1. Os(0001) on C(110) (diamond structure): ML-r2SCAN+rVV10 with HSE06 band edges electron barrier 4.18 eV
2. rhombohedral Cs₂Pt₃HfS₆(101̄4) surface [R3m]: ML-r2SCAN+rVV10 ionization energy 4.08 eV
3. monoclinic NaCa₄F₁₀ [C2/m]: ML-DFT-r2SCAN mean electron mass 10.5 m_e
4. Hf₅Sn₃ on Si(100): ML-DFT-r2SCAN interface energy 0.34 J/m²